Surrogate-model predictions

bulk 2H-WS2, extra, interstitial Mn atom beside a Cu_i interstitial | ML-predicted HSE06 | binding energy of the +1 complex: 0.75 eV
diamond-cubic Ge, single In atom replacing Ge adjacent to Al occupying one Ge site | ML-HSE06 | energy released by the reaction Al_Ge(-1) + In_Ge(-1) + h⁺ → Al_Ge–In_Ge(-1): -0.27 eV